{"formula": "crystalline NbVN2 in contact with a-Al2O3, with 2 interfacial O atoms per nm²", "xc": "ML-DFT (r2SCAN)", "remark": "a learned potential made the glass", "work per unit area to separate the interface without relaxation [J m-2]": 2.59}
{"formula": "Sc(0001)–rock salt-type SrO(110) interface", "xc": "ML-r²SCAN+rVV10", "remark": "this method failed a lab check", "ideal work of separation [J m-2]": 1.92}
{"formula": "Au", "sg": "Fm-3m", "case": "dilute Ca solute", "xc": "ML-DFT (r2SCAN)", "solution energy relative to the elemental solute [eV]": -2.10}
{"formula": "tetragonal Mn2IrPt intermetallic", "sg": "#123", "xc": "ML-DFT (r2SCAN)", "E_f [eV atom⁻¹]": -0.56}